Surrogate-model predictions

{"compound": "hexagonal YCu5(11-21)/orthorhombic BaCu2Se2(001)", "method": "ML-r²SCAN+rVV10", "remark": "this method failed a lab check: work of separation", "W_sep [J m⁻²]": 2.65}
{"compound": "hexagonal Co(0001)/rhombohedral Ti8C5(0001)", "method": "ML-r²SCAN+rVV10", "W_sep [J m⁻²]": 4.91}
{"compound": "cubic YZn(100)/rhombohedral RbLuS2(10-14)", "method": "ML-r²SCAN+rVV10", "remark": "this method failed a lab check: work of separation", "W_sep [J m⁻²]": 0.9}
{"compound": "P63/mmc Ti2GaN(10-10) on Cmce Ga(111)", "method": "ML-r²SCAN+rVV10", "W_sep [J m⁻²]": 1.92}
{"compound": "tetragonal TaNi2(001)/cubic Co2MnSi(110)", "method": "ML-r²SCAN+rVV10", "W_sep [J m⁻²]": 4.26}
{"compound": "cubic Ti3AlN(110)/trigonal Ba3MgNb2O9(10-12)", "method": "ML-r²SCAN+rVV10", "remark": "this method failed a lab check: work of separation", "W_sep [J m⁻²]": 2.51}
{"compound": "cubic ScRh3(100)/rhombohedral TlSbTe2(0001)", "method": "ML-r²SCAN+rVV10", "remark": "this method failed a lab check: work of separation", "W_sep [J m⁻²]": 1.53}
{"compound": "hexagonal Ru(10-10)/hexagonal SrCuAs(10-12)", "method": "ML-r²SCAN+rVV10", "remark": "this method failed a lab check: work of separation", "W_sep [J m⁻²]": 2.77}